A fitted model's guesses for real and hypothetical materials (not calculations)

Formula	Symmetry	Case	Functional	Energy to exchange two nearby atoms [eV]
ordered MnSe0.5S0.5	P-6m2	Mn_Se + Se_Mn antisite pair, charge: 0	ML-r2SCAN+rVV10	7.39
Al12Sr	I4/mmm	Sr_Al + Al_Sr antisite pair, charge: 0	ML-r2SCAN	2.45
AlCuPd6	P4/mmm	Al_Pd + Pd_Al antisite pair, charge: 0	ML-r2SCAN	0.31
Pb5Se7	C2/m	Se_Pb + Pb_Se antisite pair, charge: 0	ML-r2SCAN+rVV10	1.85
Sn4AgGe6P2I3	P422	I_P + P_I antisite pair, charge: 0	ML-r2SCAN	1.98
AlAg2	Pnma	Al_Ag + Ag_Al antisite pair, charge: 0	ML-r2SCAN	0.49
TiZr2N4	Pna21	Zr_Ti + Ti_Zr antisite pair, charge: 0	ML-r2SCAN	-0.09
GaCo	Pnma	Ga_Co + Co_Ga antisite pair, charge: 0	ML-r2SCAN	1.41
Zn16Nb	Cmcm	Nb_Zn + Zn_Nb antisite pair, charge: 0	ML-r2SCAN	2.25
CaSi3	I4/mmm	Ca and Si on each other's sites, charge: 0	ML-r2SCAN	2.62
Zn6Sm2Ge3	P-62m	Sm_Zn + Zn_Sm antisite pair, charge: 0	ML-r2SCAN	3.14
Co7Mn	P-6m2	Co_Mn + Mn_Co antisite pair, charge: 0	ML-r2SCAN	-0.20
triclinic BiCuIrO$_{5}$	No. 2	single Ir ↔ Bi site swap, charge: 0	ML-r2SCAN+U	2.62
LaTh2Ir	Cmcm	La and Th on each other's sites, charge: 0	ML-r2SCAN	0.02
SnSc2O4	C2/c	Sc_Sn + Sn_Sc antisite pair, charge: 0	ML-r2SCAN	1.87
lanthanum ferrite (LaFeO3)	R-3c	Fe_La + La_Fe antisite pair, charge: 0	ML-r2SCAN	4.61
Ga5Pd	I4/mcm	Ga_Pd + Pd_Ga antisite pair, charge: 0	ML-r2SCAN	1.05
MgMn2B6	Immm	Mg and Mn on each other's sites, charge: 0	ML-r2SCAN	1.98
Sc6Ga2C	P4/mmm	C and Ga on each other's sites, charge: 0	ML-r2SCAN	3.53
GaCuCa2	R3m	Ga_Cu + Cu_Ga antisite pair, charge: 0	ML-r2SCAN+rVV10	0.22
boron oxide (B2O3)	P-4	B_O + O_B antisite pair, charge: 0	ML-r2SCAN+rVV10	9.70
BeHgTe2	R3m	Be_Hg + Hg_Be antisite pair, charge: 0	ML-r2SCAN+rVV10	-0.01
Sr2Pt4InSb3	P-4m2	Sr and Pt on each other's sites, charge: 0	ML-r2SCAN	3.20
C12H34B12N4	P-1	H and N on each other's sites, charge: 0	ML-r2SCAN	0.85
V3Cu3C	Cmcm	Cu and V on each other's sites, charge: 0	ML-r2SCAN	1.49
HgAg2GeSeS3	Cm	Hg_Se + Se_Hg antisite pair, charge: 0	ML-r2SCAN	1.78
Bi3Hf4Te	Pmmn	Bi_Hf + Hf_Bi antisite pair, charge: 0	ML-r2SCAN	2.42
Nb4SnS8	P63/mmc	Sn_Nb + Nb_Sn antisite pair, charge: 0	ML-r2SCAN	3.36
PdMnHf4	P4/mmm	Mn_Pd + Pd_Mn antisite pair, charge: 0	ML-r2SCAN	0.08
La2Pd6B	P-3m1	B and La on each other's sites, charge: 0	ML-r2SCAN	4.76
V7Ta16BaC4	Fd-3m	C_Ta + Ta_C antisite pair, charge: 0	ML-r2SCAN	6.06
Y4As3	I-43d	As and Y on each other's sites, charge: 0	ML-r2SCAN+rVV10	5.50